Source of all values: a machine-learned model estimating the named method's output, not calculations or measurements. Some random noise has been added.

The estimated HSE06 number for the pairing energy (isolated neutral defects minus neutral pair, positive if bound) of one Cr atom in place of a host Ge atom and one Al atom in an interstitial position on neighbouring sites in germanium is about 2.3 eV.
At the estimated HSE06 level, the binding energy (separated minus paired, all defects neutral) for the Si monovacancy adjacent to Cr on the Ge sublattice in SiGe is 2.0 eV.
In estimated HSE06, the cumulative binding energy associated with a vacancy decorated with two Ga and one Zn on adjacent substitutional sites in Si (remark: all defects neutral) is about 4.7 eV.
Our estimated HSE06 estimate of the total neutral-cluster binding energy for a monovacancy with three Be and one Se substituted in its first shell in Ge (Fd-3m) is 4.44 eV.
For the pair binding energy (energy of the isolated neutral defects minus that of the neutral pair) of a single Hf interstitial as a nearest neighbour of Sn substituting for Ge in Ge (Fd-3m), estimated HSE06 yields 0.5 eV.
Within the estimated HSE06 approximation, the neutral-pair binding energy for Zn substituting for Ge adjacent to the C_Ge substitutional defect in SiGe, ordered as zinc blende (the real alloy is random) takes the value 0.5 eV.
The short answer is that the estimated HSE06 interstitial trapping energy for Co at an interstitial site bound to a vacancy whose nearest neighbours include two Be in silicon (remark: all defects neutral) is about 2.5 eV.
